Surrogate-model predictions

With estimated HSE06, we obtain for the Lu-B pair (Lu(Ga)–B(Ga)) in hexagonal gallium mononitride a binding energy E_b ((B(Ga)–Lu(Ga))^{×} formed from B(Ga)^{×} + Lu(Ga)^{×}, positive = bound) of 0.3 eV.